Compound & Space group & Method & Plasma frequency [eV] \\
\hline
PdCuAuAl & P1 & ML-DFT (r2SCAN) & 6.03 \\
CaFeCuAs2 & P3m1 & ML-DFT (r2SCAN) & 1.50 \\
MgCu2Ga & P4/mmm & ML-DFT (r2SCAN) & 7.96 \\
Ta$_4$TiSiNi$_4$ & R$\bar{3}$m, rhombohedral & ML-DFT (r2SCAN) & 2.26 \\
Zr3MoRh2 & P-3m1 & ML-DFT (r2SCAN) & 3.71 \\
Mn$_2$InC & R$\bar{3}$m, rhombohedral & ML-DFT (r2SCAN) & 2.78 \\
Sc$_2$ZnGa$_9$ & P4/mmm, tetragonal & ML-DFT (r2SCAN) & 6.11 \\
La3Si2PdAu6 & Fmm2 & ML-DFT (r2SCAN) & 3.11 \\